Neural-network predictions (not first-principles results):

We ran ML-r²SCAN+rVV10 on non-crystalline Y₀.₄₅Si₀.₃₈Al₀.₁₇O₁.₆₉ (remark: a learned potential made the glass) and found that its formation energy is -3.44 eV/atom.
We ran ML-r²SCAN and r²SCAN+rVV10 on Ba₃BiN in P3 and found that its electronic permittivity is 9.3.
When TaPt₂ on α-Ga₂O₃(0001) is calculated with ML-r²SCAN with HSE06 band edges (remark: this method failed a lab check), the electron barrier is 0.67 eV.
We ran ML-r²SCAN+rVV10 on K₂CuCdCl₆ in I4/m and found that its hole mass is 1.90 m_e.
We ran ML-r²SCAN on SrGeP₂ in I4̄2d and found that its formation energy is -0.66 eV per atom.
We ran ML-r²SCAN+rVV10 with HSE06 band edges on a Rh(001)/La-ended La₂SiO₅(010) (X1 oxyorthosilicate structure) stack and found that its electron barrier is 2.87 eV.
We ran an ML model of a dielectric-dependent hybrid + spin-orbit coupling on the BiGaO₃/KNbO₃ heterojunction (substrate: Ca₀.₅Pb₀.₅SnO₃(001)) (remark: this method failed a lab check) and found that its hole barrier from the first layer into the second is 0.62 eV.
When the neutral aluminum vacancy (VAl) in YAg₅Al₂ in Immm (Al-rich) is calculated with ML-r²SCAN, the formation energy is 1.17 eV.
We ran ML-r²SCAN on a BaSrPdGa(112̄0) slab in R3m and found that its work function is 2.60 eV.
We ran ML-r²SCAN on Y₃LiSiS₇ in P6₃ (remark: without LO-TO splitting) and found that its highest zone-center phonon is 572 cm⁻¹.
When cobalt substituting for silver (CoAg) in Ag₃Sb₃Te₄Se₂ in C2 is calculated with ML-DD-RSH-CAM (remark: further charges may be stable), the transition level above valence band (+1/0) is 0.62 eV.
We ran ML-r²SCAN on non-crystalline HfZrOxNy (Hf:Zr = 93:7, O:N = 57:43) (remark: a learned potential made the glass) and found that its static dielectric constant is 24.9.
We ran ML-HSE06 + spin-orbit coupling on the In₀.₆₂₅Ga₀.₃₇₅As₀.₀₆₂₅P₀.₉₃₇₅/In₀.₃₇₅Al₀.₆₂₅P heterojunction (substrate: GaAs(001)) (remark: this method failed a lab check) and found that its electron barrier from the first layer into the second is 0.06 eV.
We ran ML-r²SCAN on a Ti₂MnCu₂Al₂(001) slab in I4/mmm and found that its work function is 4.14 eV.
When a Ca₂Ga₂SiO₆(OH)₂(100) slab in I4̄2m is calculated with ML-r²SCAN+rVV10, the ionization energy is 6.39 eV.
When selenium substituting for arsenic (SeAs) in RbSb₃As₃ in Pnma (in the growth that favours it most) is calculated with ML-r²SCAN+rVV10 with HSE06 band edges (remark: further charges may be stable), the formation energy with Fermi level in mid gap is 1.02 eV.
We ran ML-r²SCAN on crystalline Ta₃MgN₄ in contact with Al₂O₃ (remark: a learned potential made the glass; this method failed a lab check) and found that its effective work function is 4.28 eV.
When Ti₂Si in I4/mcm is calculated with ML-PBEsol, the shear modulus is 108 GPa.
When MgCd₂ZnS₄ in I4̄ is calculated with ML-HSEsol, the predicted band gap is 2.90 eV.
We ran ML-r²SCAN on the neutral palladium vacancy (VPd) in TiPd in P4/mmm (Pd-rich) and found that its formation energy is 2.63 eV.
When the Si₀.₈₁₂₅Ge₀.₀₆₂₅Sn₀.₁₂₅/Si₀.₉₃₇₅Sn₀.₀₆₂₅ heterojunction (substrate: Si₀.₇₅Ge₀.₂₅(001)) is calculated with ML-HSE06 + spin-orbit coupling (remark: this method failed a lab check), the hole barrier from the first layer into the second is 0.30 eV.
When Sr3Ag2Au4 in C2/m is calculated with ML-r²SCAN, the shear modulus is 19.4 GPa.
We ran ML-PBEsol on the (110) surface of CaCrBi in F-43m and found that its work function is 3.38 eV.
We ran ML-r²SCAN on SrLaTa₂In₃O₁₂ in P321 (remark: without LO-TO splitting) and found that its highest zone-center phonon is 798 cm⁻¹.
When amorphous V2O5 on GaAs is calculated with ML-r²SCAN with hybrid band edges (remark: a learned potential made the glass; this method failed a lab check), the electron barrier is 0.43 eV.
We ran ML-HSE06 on an Y₁₀Sn₃W₂S₁₅O₁₀(100) slab in C2/c (from the bulk band edges) and found that its ionization energy is 5.12 eV.
We ran ML-r²SCAN+rVV10 on an Ag(111)/Nb₂O₅(100) (B-type pentoxide structure) stack (remark: this method failed a lab check) and found that its work of separation is 0.66 J/m².
We ran ML-HSE06 + spin-orbit coupling on the In₀.₇₅Ga₀.₂₅As₀.₃₁₂₅P₀.₆₈₇₅/Al₀.₄₃₇₅Ga₀.₅₆₂₅As₀.₂₅Sb₀.₇₅ heterojunction (substrate: In₀.₈₁₂₅Ga₀.₁₈₇₅P(001)) (remark: this method failed a lab check) and found that its electron barrier from the first layer into the second is 0.65 eV.
We ran ML-r²SCAN on Ra2SiS4 in C222 (at 300 K) and found that its isotopically pure lattice thermal conductivity is 1.01 W/(m K).
We ran ML-r²SCANh on FeP₂ in Pnnm and found that its formation energy is -0.48 eV per atom.
We ran ML-r²SCAN on NaLa(SeO4)2 in P-1 and found that its predicted band gap is 4.59 eV.
When an isolated Zn impurity in Re in P6₃/mmc is calculated with ML-r²SCAN, the heat of solution from its element is 0.69 eV.